## rhombohedral NaBa$_{3}$OsO$_{6}$ (sodium barium osmium oxide) in R3
ML-r2SCAN results
high-frequency dielectric constant: 4.4

## Sr2V2O7 in C2/m, (110) surface, from the bulk band edges
ML-HSE06 results
ionization energy: 7.3 eV

## Mg4ZnS5 in I-4m2
ML-r2SCAN results
static dielectric constant ε$_{0}$: 7

## Cu2SiF6 in I4/m
ML-r2SCAN+U and HSE06 results
static dielectric constant ε$_{0}$: 5.8

## amorphous SiAsTe (atomic ratio Si:As:Te = 21:13:66)
an ML model of a learned potential results
mass per unit volume: 4.7 g/cc

## hexagonal Ba$_{2}$Ni intermetallic in P6$_{3}$mc, (11-20) slab
ML-r2SCAN results
surface energy: 0.3 J/m²

## BiNbO$_{4}$ (010)/rhombohedral CuAlO$_{2}$ (11-20) junction
ML-r2SCAN+rVV10 with HSE06 band edges results
valence-band edge of BiNbO$_{4}$ above that of CuAlO$_{2}$: -1.7 eV

## orthorhombic lutetium borate in Pnma, O-site N (N$_{O}$)
ML-r2SCAN with HSE06 band edges results
remark: further charges may be stable
(+/0) charge transition level above the VBM: 1.3 eV